Calculated results with some random noise added

zincblende cadmium telluride in F4̄3m, No. 216, migration of the P(Te)–V(Te) pair, q=+1 | approximate HSE | migration barrier (in all three dimensions) 1.82 eV
BN in F-43m, P migration by the vacancy mechanism, zinc-blende, on N's site, paired with a vacancy of N, charge +1 | approximate r²SCAN | migration barrier (in all three dimensions) 7.75 eV
β-silicon nitride in P6₃/m, No. 176, titanium interstitial migration, q=+2, unpaired electrons: 2 | approximate r²SCAN | migration barrier (along [0 0 1]) 0.86 eV
Cu2O in Pn-3m, Li migration by the interstitial mechanism, cuprite, charge +1 | approximate r²SCAN | migration barrier (in all three dimensions) 0.18 eV
zircon-type ZrSiO₄ in I4₁/amd, No. 141, phosphorus interstitial migration, q=+5 | approximate r²SCAN (remark: r2SCAN's barrier changed by -0.30 eV from the smaller supercell to the larger, so it may not be converged in the cell's size; In r2SCAN a form with the displaced host atom further from the guest, or the host further rearranged, lies up to 0.6 eV below the lowest compact form) | migration barrier (along [0 0 1]) 1.59 eV
zincblende zinc sulfide in F4̄3m, No. 216, zirconium interstitial migration, q=+2 | approximate r²SCAN | migration barrier (in all three dimensions) 0.56 eV
wurtzite aluminum nitride in P6₃mc, No. 186, antimony interstitial migration, q=-1 | approximate r²SCAN (remark: r2SCAN's barrier changed by +0.52 eV from the smaller supercell to the larger, so it may not be converged in the cell's size) | migration barrier (within the (0 0 1) plane) 1.87 eV
zincblende aluminum arsenide in F4̄3m, No. 216, migration of the Fe(Al)–V(Al) pair, q=-3, unpaired electrons: 5 | approximate r²SCAN | migration barrier (in all three dimensions) 1.45 eV
GaSb in F-43m, Al migration by the interstitial mechanism, zinc-blende, charge +1 | approximate HSE | migration barrier (in all three dimensions) 1.96 eV
diamond-cubic carbon in Fd3̄m, No. 227, aluminum interstitial migration, q=+1 | approximate r²SCAN | migration barrier (in all three dimensions) 0.75 eV
Al2O3 in C2/m, Au migration by the interstitial mechanism, θ-phase, charge +1 | approximate r²SCAN | migration barrier (along [0 1 0]) 1.18 eV
rhombohedral lanthanum aluminate in R3̄c, No. 167, titanium interstitial migration, q=+4 | approximate r²SCAN (remark: In r2SCAN a form with the displaced host atom further from the guest, or the host further rearranged, lies up to 0.3 eV below the lowest compact form) | migration barrier (in all three dimensions) 2.56 eV